Estimates for ideal, clean interfaces

Within surrogate r²SCAN+rVV10, orthorhombic ScSi (111) grown on tetragonal NbP (101) is found to have a work per unit area to separate the interface into two free surfaces of 2.62 J/m².
Within surrogate r²SCAN+rVV10, hexagonal Ru2B3 (10-12) grown on hexagonal WSe2 (0001) (remark: this method failed a lab check: work of separation) is found to have a work per unit area to separate the interface into two free surfaces of 0.89 J/m².